According to ML-DFT-r2SCAN, a neutral molybdenum vacancy defect in monoclinic Ta₂MoN₅ in C2/m, #12 (under molybdenum-rich conditions) has a formation energy of 3.19 eV.
At the ML-DFT-r2SCAN level, a neutral gallium vacancy defect in tetragonal SiGa in P4/mmm, #123 (under gallium-rich conditions) shows a formation energy of 0.62 eV.
According to ML-DFT-r2SCAN, a neutral silicon vacancy defect in tetragonal HfSi₂ (hafnium disilicide) in I4₁/amd, #141 (under silicon-rich conditions) has a formation energy of 0.65 eV.
At the ML-DFT-r2SCAN level, a neutral tellurium vacancy defect in tetragonal ScPd₅Te in P4/mmm, #123 (under tellurium-rich conditions) shows a formation energy of 1.88 eV.
At the ML-DFT-r2SCAN level, a neutral oxygen vacancy defect in monoclinic Ni₃Ta₇O₂₀ in Cc, #9 (under oxygen-rich conditions) shows a formation energy of 4.61 eV.
At the ML-r²SCAN+rVV10 level, a neutral oxygen vacancy defect in monoclinic NH₄Li(H₂PO₄)₂ in P2₁/c, #14 (under oxygen-rich conditions) shows a formation energy of 3.73 eV.
According to ML-r²SCAN+rVV10, a neutral manganese vacancy defect in monoclinic Mn₂NbTe₆ in C2/m, #12 (under manganese-rich conditions) has a formation energy of 2.05 eV.
According to ML-DFT-r2SCAN, a neutral manganese vacancy defect in orthorhombic Mn₂CrTeS₂ in Ibam, #72 (under manganese-rich conditions) has a formation energy of 1.69 eV.
At the ML-DFT-r2SCAN level, a neutral nickel vacancy defect in orthorhombic Se₃Ni₄Pt₂ in Immm, #71 (under nickel-rich conditions) shows a formation energy of 0.35 eV.
According to ML-r²SCAN+U, a neutral oxygen vacancy defect in monoclinic Co₂Mn₄O₁₁ in C2/c, #15 (under oxygen-rich conditions) has a formation energy of 2.29 eV.
At the ML-r²SCAN+rVV10 level, a neutral Zr vacancy in Sc7Zr2N6 in P-31m (Zr-rich) shows a formation energy of 3.93 eV.
At the ML-r²SCAN+rVV10 level, a neutral tellurium vacancy defect in monoclinic KSr₃GaAs₂Te₂ in P2/m, #10 (under tellurium-rich conditions) shows a formation energy of 4.38 eV.
According to ML-DFT-r2SCAN, a neutral oxygen vacancy defect in monoclinic Li₅BrO₆ in C2/m, #12 (under oxygen-rich conditions) has a formation energy of 0.89 eV.
At the ML-DFT-r2SCAN level, a neutral Se vacancy in NaDyMgSe3 in P21/c (Se-rich) shows a formation energy of 4.50 eV.
At the ML-DFT-r2SCAN level, a neutral zirconium vacancy defect in tetragonal Zr₂Ga₂In in P4₂/mnm, #136 (under zirconium-rich conditions) shows a formation energy of 2.69 eV.
At the ML-DFT-r2SCAN level, a neutral nitrogen vacancy defect in cubic CdHf₃N₄ in Pm3̄m, #221 (under nitrogen-rich conditions) shows a formation energy of 2.27 eV.
According to ML-DFT-r2SCAN, a neutral calcium vacancy defect in tetragonal Ca₂SiO₄ (dicalcium silicate) in I4/mmm, #139 (under calcium-rich conditions) has a formation energy of 9.08 eV.
According to ML-DFT-r2SCAN, a neutral nitrogen vacancy defect in rhombohedral Ti₁₂Ga₈N₃ in R32, #155 (under nitrogen-rich conditions) has a formation energy of 4.31 eV.
At the ML-r²SCAN+rVV10 level, a neutral silver vacancy defect in triclinic AgAlSe₂ (silver aluminum selenide) in P1̄, #2 (under silver-rich conditions) shows a formation energy of 0.70 eV.
At the ML-DFT-r2SCAN level, a neutral oxygen vacancy defect in tetragonal BaCa₃Ga₂Nb₂O₁₂ in P4/nmm, #129 (under oxygen-rich conditions) shows a formation energy of 5.53 eV.
According to ML-DFT-r2SCAN, a neutral O vacancy in IrGeO4 in Imma (O-rich) has a formation energy of 3.26 eV.
At the ML-DFT-r2SCAN level, a neutral Ni vacancy in BNi6Si4 in R-3m (Ni-rich) shows a formation energy of 1.01 eV.
According to ML-DFT-r2SCAN, a neutral N vacancy in Li10Sn8N9 in P31m (N-rich) has a formation energy of 0.77 eV.
At the ML-DFT-r2SCAN level, a neutral nitrogen vacancy defect in trigonal SrMg₂B₃₀C₆N₂₄ in P3̄, #147 (under nitrogen-rich conditions) shows a formation energy of 7.17 eV.
At the ML-DFT-r2SCAN level, a neutral oxygen vacancy defect in monoclinic NaSrScMoO₆ in Pc, #7 (under oxygen-rich conditions) shows a formation energy of 4.56 eV.
At the ML-DFT-r2SCAN level, a neutral hafnium vacancy defect in cubic ScHf₃Pd₄In₄ in P4̄3m, #215 (under hafnium-rich conditions) shows a formation energy of 2.48 eV.
At the ML-r²SCAN+rVV10 level, a neutral dysprosium vacancy defect in rhombohedral K₄YDy₃Te₈ in R3̄m, #166 (under dysprosium-rich conditions) shows a formation energy of 7.41 eV.
At the ML-r²SCAN+rVV10 level, a neutral nitrogen vacancy defect in monoclinic Sc₅HfN₄ in P2/m, #10 (under nitrogen-rich conditions) shows a formation energy of 4.88 eV.
According to ML-DFT-r2SCAN, a neutral Mn vacancy in Tb2MnIn3 in P63/mmc (Mn-rich) has a formation energy of 0.72 eV.
According to ML-DFT-r2SCAN, a neutral nitrogen vacancy defect in filled beta-Mn-type Mo₃Ni₂N (under nitrogen-rich conditions) has a formation energy of 2.48 eV.
According to ML-DFT-r2SCAN, a neutral oxygen vacancy defect in orthorhombic Ba₄Al₆O₁₃ in Iba2, #45 (under oxygen-rich conditions) has a formation energy of 6.01 eV.
According to ML-DFT-r2SCAN, a neutral oxygen vacancy defect in rhombohedral Ta₆Si₃O in R3, #146 (under oxygen-rich conditions) has a formation energy of 4.45 eV.